YAl7 in Fm-3m, (111) surface by ML-r2SCAN → surface formation energy 0.89 J m-2
amorphous Si<sub>0.93</sub>Sr<sub>0.07</sub>O<sub>1.501</sub>N<sub>0.286</sub> by ML-r²SCAN+rVV10 (remark: a learned potential made the glass) → ρ 2.55 g/cm3
OsHf on amorphous HfO2 by ML-r2SCAN (remark: a learned potential made the glass) → rigid work of separation 3.78 J m-2
Eu<sub>3</sub>O<sub>5</sub>P<sub>3</sub>Sc<sub>6</sub>Zn<sub>9</sub> in Cm, #8 by ML-HSE06 → estimated band gap 0.00 eV
Ni with Ge in solid solution (900 K) by ML-r2SCAN → GB segregation free energy -0.36 eV
amorphous Sn19Ge8Te73 by ML-r²SCAN+rVV10 (remark: a learned potential made the glass) → ρ 5.83 g/cm3
LaPd<sub>5</sub>/Si(001) interface, with segregated Ca by ML-r²SCAN with HSE06 band edges (remark: this method failed a lab check) → Φ<sub>Bn</sub> 0.49 eV
BiKP2S6 in #4, (001) surface, from the bulk band edges by ML-HSE06 → E<sub>vac</sub> − E<sub>VBM</sub> 5.67 eV
BaNi<sub>2</sub>PdZn<sub>2</sub> intermetallic in Cmmm, #65 by ML-r2SCAN → electrical resistivity at 300 K 18.4 μΩ cm
cerium magnesium nitride (CeMgN<sub>2</sub>) in R-3m, #166 by ML-HSE06 → high-frequency dielectric constant ε<sub>∞</sub> 7.86
Sc<sub>3</sub>In/AlN(000-1) interface by ML-r2SCAN → interfacial energy per unit area (γ<sub>int</sub>) 0.36 J m-2
Nb<sub>6</sub>C<sub>5</sub>/AlGaN<sub>2</sub>(000-1) interface by ML-r²SCAN with HSE06 band edges (remark: this method failed a lab check) → Φ<sub>Bn</sub> 1.86 eV
amorphous SiO<sub>2</sub>/IrZr interface by ML-r2SCAN (remark: a learned potential made the glass; this method failed a lab check) → effective work function (EWF) 3.59 eV
iron cobalt scandium oxide (FeCo<sub>2</sub>ScO<sub>6</sub>) in C2/c, #15 by ML-r²SCAN+U → electron effective mass m* 9.4 m_e
AsCa<sub>6</sub>F<sub>3</sub>O<sub>12</sub>V<sub>2</sub> in C2/c, #15 by ML-HSE06 → high-frequency dielectric constant ε<sub>∞</sub> 2.97
I6PdTl4 in #128 by ML-r²SCAN+rVV10 → elastic shear modulus 9.2 GPa